Output of a DFT surrogate for known or invented materials (not simulated directly)

We ran ML-r2SCAN shifted to the HSE06 gap + spin-orbit coupling on AlBi2Cs3S6 in C2/m, monoclinic and found that its long-wavelength refractive-index anisotropy is 0.25. We ran ML-r2SCAN shifted to the HSE06 gap on BaNpO$_6$Tl$_2$ in R3 and found that its long-wavelength refractive-index anisotropy is 0.04. We ran ML-r2SCAN+rVV10 shifted to the HSE06 gap on C2H8Co2O8P2 in P21/c and found that its long-wavelength refractive-index anisotropy is 0.03. We ran ML-r2SCAN shifted to the HSE06 gap on AgCo$_3$O$_4$ in P4$_2$/m and found that its long-wavelength refractive-index anisotropy is 0.10. When BiOSe in I4/mmm is calculated with ML-r2SCAN+rVV10 shifted to the HSE06 gap, the long-wavelength refractive-index anisotropy is 0.3. When MnO$_9$Si$_2$Sr$_3$ in P$\bar{3}$m1 is calculated with ML-r2SCAN+U shifted to the HSE06 gap, the long-wavelength refractive-index anisotropy is 0.009. We ran ML-r2SCAN+rVV10 shifted to the HSE06 gap on Ge6H9F6GdO9 in P-1 and found that its long-wavelength refractive-index anisotropy is 0.04. We ran ML-r2SCAN+U shifted to the HSE06 gap on NbO$_4$Sn in P$\bar{1}$ and found that its long-wavelength refractive-index anisotropy is 0.15. When AgBa$_3$O$_8$Ti$_2$ in C2/m is calculated with ML-r2SCAN shifted to the HSE06 gap, the long-wavelength refractive-index anisotropy is 0.4. We ran ML-r2SCAN+rVV10 shifted to the HSE06 gap on IPbTe in P2$_1$/c and found that its long-wavelength refractive-index anisotropy is 0.5. We ran ML-r2SCAN+rVV10 shifted to the HSE06 gap on C10H9As3Se3 in P-1 and found that its long-wavelength refractive-index anisotropy is 0.4. We ran ML-r2SCAN+rVV10 shifted to the HSE06 gap on C$_{10}$H$_5$F$_3$As$_4$S in P$\bar{1}$ and found that its long-wavelength refractive-index anisotropy is 0.4. When LaGaTi2O7 in P21/c is calculated with ML-r2SCAN shifted to the HSE06 gap, the long-wavelength refractive-index anisotropy is 0.08. When Al$_2$Fe$_4$O$_9$ in Pbca is calculated with ML-r2SCAN shifted to the HSE06 gap, the long-wavelength refractive-index anisotropy is 0.04. When Pt$_2$SbSnTi$_2$ in I$\bar{4}$2d is calculated with ML-r2SCAN shifted to the HSE06 gap, the long-wavelength refractive-index anisotropy is 0.017. When Ba$_2$Na$_4$P$_4$Sn in P1 is calculated with ML-r2SCAN+rVV10 shifted to the HSE06 gap, the long-wavelength refractive-index anisotropy is 0.06. When C$_{13}$H$_{15}$O$_4$P in P2$_1$ is calculated with ML-r2SCAN+rVV10 shifted to the HSE06 gap, the long-wavelength refractive-index anisotropy is 0.14. We ran ML-r2SCAN+rVV10 shifted to the HSE06 gap on K$_2$RaS$_2$ in P2$_1$/c and found that its long-wavelength refractive-index anisotropy is 0.022. We ran ML-r2SCAN+U+rVV10 shifted to the HSE06 gap on F$_6$NaSbV in P3 and found that its long-wavelength refractive-index anisotropy is 0.04. When Fe$_4$H$_4$K$_5$NS$_{17}$Sn$_5$ in I$\bar{4}$m2 is calculated with ML-r2SCAN+rVV10 shifted to the HSE06 gap, the long-wavelength refractive-index anisotropy is 0.06. We ran ML-r2SCAN shifted to the HSE06 gap on Cs2Mg3CrF14 in P-1 and found that its long-wavelength refractive-index anisotropy is 0.07. We ran ML-r2SCAN+rVV10 shifted to the HSE06 gap on Ag$_3$HI$_4$ in I$\bar{4}$2m and found that its long-wavelength refractive-index anisotropy is 0.03. We ran ML-r2SCAN+rVV10 shifted to the HSE06 gap on BaH$_{12}$LiN$_5$ in Pm and found that its long-wavelength refractive-index anisotropy is 0.04. When AsO$_8$ScSe$_2$ in P2$_1$/c is calculated with ML-r2SCAN shifted to the HSE06 gap, the long-wavelength refractive-index anisotropy is 0.09.